Estimates from a network trained on simulations (not first-principles results)

Within ML-r2SCAN, AcMnAl3Te20As3 (P4/mmm) is found to have a modulus of elasticity in shear of 11.9 GPa.
AcMgPd2 (R-3m) was studied in ML-r2SCAN, where its modulus of elasticity in shear equals 26.6 GPa.
Na2N2F (R-3m) was studied in ML-r2SCAN, where its modulus of elasticity in shear equals 18.6 GPa.
Ba4Ga2Zr2O11 (Imm2) was studied in ML-r2SCAN, where its modulus of elasticity in shear equals 70 GPa.
Within ML-r2SCAN+rVV10, EuPtBr6 (C2/c) is found to have a modulus of elasticity in shear of 9.3 GPa.
Within ML-r2SCAN, LiP2 (P41212) is found to have a modulus of elasticity in shear of 17.5 GPa.
Within ML-r2SCAN, Sr4Sc9AlIn4Ag2 (Amm2) is found to have a modulus of elasticity in shear of 26.5 GPa.
Within ML-r2SCAN, Th3Al2Fe8Si3B6 (I-42m) is found to have a modulus of elasticity in shear of 104 GPa.
Within ML-r2SCAN, Mn2N (P-31m) is found to have a modulus of elasticity in shear of 83 GPa.
DyFe4Co10Pb (P4/mmm) was studied in ML-r2SCAN, where its modulus of elasticity in shear equals 58 GPa.
Within ML-r2SCAN, ZrRh2Cu (P4/mmm) is found to have a modulus of elasticity in shear of 83 GPa.
Gd2Si4Sn3N4O8 (P-421m) was studied in ML-PBEsol, where its modulus of elasticity in shear equals 51 GPa.
Ta2B (ditantalum boride) (I4/m) was studied in ML-r2SCAN, where its modulus of elasticity in shear equals 168 GPa.
Within ML-r2SCAN+U, GaVMoO7 (P-1) is found to have a modulus of elasticity in shear of 35.9 GPa.
RhGa5(BO3)6 (P-1) was studied in ML-r2SCAN, where its modulus of elasticity in shear equals 115 GPa.
NiMgN (Pnma) was studied in ML-r2SCAN, where its modulus of elasticity in shear equals 64 GPa.
AsP2 (Cmc21) was studied in ML-r2SCAN, where its modulus of elasticity in shear equals 13.4 GPa.
Within ML-r2SCAN, In3ClF2 (P4/nmm) is found to have a modulus of elasticity in shear of 7.7 GPa.
Mg2Zr2Rh3 (R-3m) was studied in ML-r2SCAN, where its modulus of elasticity in shear equals 44.2 GPa.
Within ML-LDA, Sr5Mg4In (P4/mmm) is found to have a modulus of elasticity in shear of 14.6 GPa.
PdGaAl (F-43m) was studied in ML-r2SCAN, where its modulus of elasticity in shear equals 24.9 GPa.
Within ML-r2SCAN+rVV10, ordered Hg0.75Mg0.25Se (I4mm) is found to have a modulus of elasticity in shear of 13.0 GPa.
La3Pd4Ru4Au (Cm) was studied in ML-r2SCAN, where its modulus of elasticity in shear equals 41.4 GPa.
Sr2YBi3 (Immm) was studied in ML-r2SCAN, where its modulus of elasticity in shear equals 17.1 GPa.